Surrogate-model predictions

Crystal; Case; Theory; Binding energy of the complex (> 0 is attractive) for (As_O-Liᵢ)⁺⁶ formed from As_O⁺⁵ + Liᵢ⁺¹ [eV]
monoclinic HfO₂; lithium–arsenic complex (Liᵢ–As_O); ML-predicted HSE; -0.66